{"formula": "cubic Cr3B7O13I boracite", "xc": "ML-r2SCAN+U", "vib. free energy (100 K) [meV/atom]": 112.7}